Estimated by a model fitted to DFT

CdF2(111)/RbDyS2(11-20) interface | ML-r2SCAN+rVV10 | work of separation per unit area: 1.05 J/m^2
Ta2N(10-10)/Pt3Si(11-1) interface | ML-r2SCAN+rVV10 | work of separation per unit area: 4.08 J/m^2
AlAs(110)/LaFeO3(110) interface | ML-r2SCAN+rVV10 | work of separation per unit area: 1.56 J/m^2
CuInS2(110)/Ca3VN3(001) interface | ML-r2SCAN+rVV10 | work of separation per unit area: 1.41 J/m^2
TaP(101)/Na2O(111) interface | ML-r2SCAN+rVV10 (remark: this method failed a lab check: work of separation) | work of separation per unit area: 0.46 J/m^2
Sr-terminated SrHfO3(101)/Ir(111) interface | ML-r2SCAN+rVV10 (remark: this method failed a lab check: a work of adhesion's change between two substrates) | interface separation energy: 1.09 J/m^2
Pm-3m ScAl3(100) on P-6m2 NbN(10-12) | ML-r2SCAN+rVV10 | work of separation per unit area: 3.85 J/m^2
Fe3Si(111)/Sr4As2O(001) interface | ML-r2SCAN+rVV10 (remark: this method failed a lab check: work of separation) | work of separation per unit area: 1.66 J/m^2
BaZrO3(100)/NbFeSb(100) interface | ML-r2SCAN+rVV10 | work of separation per unit area: 1.57 J/m^2
LaPO4(010)/Hf(0001) interface | ML-r2SCAN+rVV10 (remark: this method failed a lab check: a work of adhesion's change between two substrates) | interface separation energy: 1.03 J/m^2
Nb3Te(100)/HgIn(01-12) interface | ML-r2SCAN+rVV10 | work of separation per unit area: 2.35 J/m^2
Ca3Ti2O7(100)/Cu3TaS4(110) interface | ML-r2SCAN+rVV10 | work of separation per unit area: 0.8 J/m^2
AuSn(10-10)/ThP(100) interface | ML-r2SCAN+rVV10 | work of separation per unit area: 1.34 J/m^2
TaMoN(001)/AlP(110) interface | ML-r2SCAN+rVV10 (remark: this method failed a lab check: work of separation) | work of separation per unit area: 0.98 J/m^2
ThN(111)/LaTe(100) interface | ML-r2SCAN+rVV10 | work of separation per unit area: 1.35 J/m^2
CuTe(001)/PdGe(111) interface | ML-r2SCAN+rVV10 | work of separation per unit area: 0.94 J/m^2
Pm-3m MgAu(110) on P-62m Pd2Si(10-10) | ML-r2SCAN+rVV10 | work of separation per unit area: 2.42 J/m^2
Pm-3m HoRh(110) on P42/mnm IrO2(110) | ML-r2SCAN+rVV10 | work of separation per unit area: 4.03 J/m^2
HoRh(110)/MgAg(100) interface | ML-r2SCAN+rVV10 | work of separation per unit area: 2.13 J/m^2
ZrTe(10-10)/ZnGa2Se4(001) interface | ML-r2SCAN+rVV10 (remark: this method failed a lab check: work of separation) | work of separation per unit area: 0.66 J/m^2
Sr(0001)/PtSe2(0001) interface | ML-r2SCAN+rVV10 | work of separation per unit area: 1.37 J/m^2
Li2PdO2(011)/ZnTiO3(10-14) interface | ML-r2SCAN+rVV10 | work of separation per unit area: 0.78 J/m^2
Ti3InN(100)/Ga4GeO8(20-1) interface | ML-r2SCAN+rVV10 (remark: this method failed a lab check: work of separation) | work of separation per unit area: 1.11 J/m^2
IrO2(100)/Mo2GaC(0001) interface | ML-r2SCAN+rVV10 | work of separation per unit area: 4.66 J/m^2